Approximate values from a learned model (not simulated directly).

With ML-r²SCAN, we obtain for NiPtF6 [P21/c] a formation energy E_f calculated with spin–orbit coupling (SOC) of -1.84 eV/atom.
Calculations on Sc₃AuN [Imma] with ML-r²SCAN yield a formation energy E_f calculated with spin–orbit coupling (SOC) of -1.36 eV/atom.
With ML-r²SCAN, we obtain for Pt₂Ir₂Cu₂GaMn [P4̄m2] a formation energy E_f calculated with spin–orbit coupling (SOC) of -0.28 eV/atom.
With ML-r²SCAN, we obtain for Pd2IrInB [P4/mmm] a formation energy E_f calculated with spin–orbit coupling (SOC) of -0.28 eV/atom.